At the ML-r2SCAN+rVV10 level, a-Al2O3–TiO2–P2O5 (40.3 mol% Al2O3, 50.7 mol% TiO2, 9 mol% P2O5) (remark: a learned potential made the glass) shows a formation energy relative to the pure elements of -3.1 eV/atom. According to ML-r2SCAN+rVV10, a-S41Ge37Sn22 (remark: a learned potential made the glass) has a formation energy relative to the pure elements of -0.2 eV/atom. According to ML-r2SCAN+rVV10, amorphous Si75Ta25 oxynitride with 15% N (remark: a learned potential made the glass) has a formation energy relative to the pure elements of -2.6 eV/atom. At the ML-r2SCAN+rVV10 level, a-B92H8 (mass density 3.189 g cm⁻³) (remark: a learned potential made the glass) shows a formation energy relative to the pure elements of 0.3 eV/atom.